Surrogate-model predictions

zinc-blende AlAs, calcium-germanium pair (CaAl–GeAl) by ML-HSE06 (remark: shallow levels aren't counted) -> (1+/0) donor level above the valence band 0.03 eV
bixbyite Y2O3, I_i migration, +1 charge state by estimated r2SCAN -> migration barrier 1.45 eV
ordered Hf0.5Zr0.5O2 (Pc), copper-zinc pair (CuZr–ZnHf), modeled as an ordered alloy by surrogate HSE06 -> binding energy (> 0 is attractive) for Cu_Zr′′ + Zn_Hf′′ ⇌ (Cu_Zr-Zn_Hf)′′′′ -0.12 eV
ZB GaAs, calcium-gallium pair (CaGa–GaAs) by ML-estimated HSE06 -> binding energy (> 0 is attractive) for Ca_Ga′ + Ga_As′ ⇌ (Ca_Ga-Ga_As)′′ -0.28 eV